Estimated by a model fitted to DFT

Within estimated HSE06, Zr migration by the vacancy mechanism in ZnTe (F-43m) (zinc-blende, on Zn's site, paired with a vacancy of Zn, charge 0) is found to have a migration barrier of 1.44 eV.

Within ML-estimated HSE06, Al on Ga's site next to interstitial As in zinc-blende GaAs (F-43m) (remark: shallow levels aren't counted) is found to have an acceptor ionization energy (-1/0) of 0.86 eV.

A B(Hf)-Feᵢ pair in monoclinic HfO₂ was studied in ML-estimated HSE06, where its binding energy Eb ((B(Hf)–Feᵢ) (q = +1) formed from B(Hf) (q = -1) + Feᵢ (q = +2), positive means attraction) equals 2.34 eV.

Migration of the Fe(Si)–V(Si) pair in diamond-cubic Si (Fd3̄m, #227) (neutral charge state) was studied in ML-r2SCAN, where its migration barrier equals 1.33 eV.

Within ML-predicted HSE06, an Al(Si)-S(N) pair in beta-Si₃N₄ (remark: shallow levels aren't counted) is found to have a donor ionization energy (0/+1) of 5.62 eV.

A Mo(In)-Sb(In) pair in bixbyite In₂O₃ (Ia3̄, #206) was studied in surrogate HSE06, where its binding energy Eb (neutral pair from neutral constituents, positive means attraction) equals -0.39 eV.

Within ML-HSE06, a Si(Ga)-Beᵢ pair in wurtzite GaN (remark: shallow levels aren't counted) is found to have an E(+1/+3) - E_VBM of 2.81 eV.

A Cu(Zr)-Fᵢ pair in monoclinic ZrO₂ was studied in ML-HSE06 (remark: shallow levels aren't counted), where its E_CBM - E(-3/-2) equals 2.54 eV.

Within ML-HSE06, Sn on In's site next to interstitial C in zinc-blende InP (F-43m) (remark: shallow levels aren't counted) is found to have an E_CBM - E(+2/+3) of 1.23 eV.

Within ML-estimated HSE06, a Ga(C)-Niᵢ pair in beta-SiC is found to have a binding energy Eb ((Ga(C)–Niᵢ) (q = +1) formed from Ga(C) (q = 0) + Niᵢ (q = +1), positive means attraction) of 1.12 eV.

Within estimated r2SCAN, B migration by the interstitial mechanism in YF3 (Pnma) (orthorhombic, charge +1) is found to have a migration barrier of 0.97 eV.

Within surrogate HSE06, a Be(Si)-V(Hf) pair in zircon-type HfSiO₄ (remark: shallow levels aren't counted) is found to have an E(0/+1) - E_VBM of 0.82 eV.

A Ga(N)-Ta(Si) pair in Si₂N₂O (Cmc2₁, #36) was studied in ML-estimated HSE06, where its binding energy Eb ((Ga(N)–Ta(Si)) (q = -1) formed from Ga(N) (q = -1) + Ta(Si) (q = 0), positive means attraction) equals 2.33 eV.

Mg on C's site next to interstitial Fe in C (Fd-3m) was studied in ML-HSE06, where its binding energy Eb (Fermi energy at mid-gap, positive means attraction) equals 4.32 eV.

Within surrogate HSE06, Nb on Mo's site next to Ti on Mo's site in 2H-MoS2 (P63/mmc) (remark: shallow levels aren't counted) is found to have an E(-2/-1) - E_VBM of 0.61 eV.

Within estimated HSE06, a Li(Hf)-Sc(Hf) pair in ZrHfO₄ (Pc, #7) (an ordered alloy) is found to have a binding energy Eb ((Li(Hf)–Sc(Hf)) (q = +1) formed from Li(Hf) (q = +1) + Sc(Hf) (q = 0), positive means attraction) of 1.04 eV.